{"formula": "hexagonal Nb8Si11As5", "sg": "P-62m, no. 189", "xc": "ML-r2SCAN+rVV10", "elastic shear modulus [GPa]": 111}
{"formula": "LiReO4", "sg": "P3121", "xc": "ML-r²SCAN", "elastic shear modulus [GPa]": 7}
{"formula": "Ba2HgAs2", "sg": "Cmc21", "xc": "ML-r2SCAN+rVV10", "elastic shear modulus [GPa]": 21}
{"formula": "hexagonal Li2NaSI", "sg": "P6_3/mmc, no. 194", "xc": "ML-r2SCAN+rVV10", "elastic shear modulus [GPa]": 17}
{"formula": "trigonal WVMnTe6", "sg": "P3m1, no. 156", "xc": "ML-r²SCAN", "elastic shear modulus [GPa]": 15}
{"formula": "KRu2Sb2", "sg": "I4/mmm", "xc": "ML-r²SCAN", "elastic shear modulus [GPa]": 25}
{"formula": "tetragonal Rh3ZnTi2", "sg": "P-4m2, no. 115", "xc": "ML-r²SCAN", "elastic shear modulus [GPa]": 73}
{"formula": "Er2AlCuPt2", "sg": "P42/mmc", "xc": "ML-r²SCAN", "elastic shear modulus [GPa]": 34}
{"formula": "LaRu3C", "sg": "Pm-3m", "xc": "ML-r2SCAN+rVV10", "elastic shear modulus [GPa]": 108}
{"formula": "orthorhombic Zr2Sc2GeSi2Se", "sg": "Cmcm, no. 63", "xc": "ML-r²SCAN", "elastic shear modulus [GPa]": 73}
{"formula": "monoclinic TeSeO4", "sg": "P2/m, no. 10", "xc": "ML-r²SCAN", "elastic shear modulus [GPa]": 20}
{"formula": "RbNaAl2Te4", "sg": "P4/mcc", "xc": "ML-r²SCAN", "elastic shear modulus [GPa]": 12}
{"formula": "orthorhombic Ga2Ba3As4", "sg": "Cmce, no. 64", "xc": "ML-r²SCAN", "elastic shear modulus [GPa]": 22}
{"formula": "monoclinic (SiO)Cl·3HF", "sg": "Cc, no. 9", "xc": "ML-r2SCAN+rVV10", "elastic shear modulus [GPa]": 8}
{"formula": "CrF6Au", "sg": "P4/mmm", "xc": "ML-r²SCAN", "elastic shear modulus [GPa]": 27}
{"formula": "BaCu3Se3", "sg": "Pm-3n", "xc": "ML-r²SCAN", "elastic shear modulus [GPa]": 16}
{"formula": "monoclinic W4Co4Ga4Mn", "sg": "Cm, no. 8", "xc": "ML-r²SCAN", "elastic shear modulus [GPa]": 110}
{"formula": "LuMg3As3", "sg": "R-3", "xc": "ML-r²SCAN", "elastic shear modulus [GPa]": 40}
{"formula": "monoclinic BeO6", "sg": "C2/c, no. 15", "xc": "ML-r²SCAN", "elastic shear modulus [GPa]": 8}
{"formula": "tetragonal gadolinium orthoniobate", "xc": "ML-r2SCAN+U", "elastic shear modulus [GPa]": 51}
{"formula": "orthorhombic SiSCl", "sg": "Pmmn, no. 59", "xc": "ML-r2SCAN+D4", "elastic shear modulus [GPa]": 12}
{"formula": "hexagonal MoTiSe2", "sg": "P6_3/mmc, no. 194", "xc": "ML-r²SCAN", "elastic shear modulus [GPa]": 62}
{"formula": "rhombohedral MgSr5", "sg": "R32, no. 155", "xc": "ML-r²SCAN", "elastic shear modulus [GPa]": 7}
{"formula": "triclinic FeRhP8", "sg": "P-1, no. 2", "xc": "ML-r²SCAN", "elastic shear modulus [GPa]": 117}
{"formula": "rhombohedral MnMg2BiO6", "sg": "R3, no. 146", "xc": "ML-r2SCAN+U", "elastic shear modulus [GPa]": 79}
{"formula": "tetragonal Rh4MoZr5", "sg": "P4/mmm, no. 123", "xc": "ML-r²SCAN", "elastic shear modulus [GPa]": 37}
{"formula": "cubic Ac2HgO4", "sg": "Fd-3m, no. 227", "xc": "ML-HSE06", "elastic shear modulus [GPa]": 25}
{"formula": "cubic Rh12InScO21", "sg": "I23, no. 197", "xc": "ML-r²SCAN", "elastic shear modulus [GPa]": 73}
{"formula": "monoclinic Sn4Cu2Ca3", "sg": "C2/m, no. 12", "xc": "ML-r²SCAN", "elastic shear modulus [GPa]": 28}
{"formula": "TiAlIr8Rh2", "sg": "I4mm", "xc": "ML-r²SCAN", "elastic shear modulus [GPa]": 178}
{"formula": "Sc2SSe2", "sg": "R-3m", "xc": "ML-r2SCAN+rVV10", "elastic shear modulus [GPa]": 24}
{"formula": "Ag2MgSnS4", "sg": "P-4", "xc": "ML-r²SCAN", "elastic shear modulus [GPa]": 14}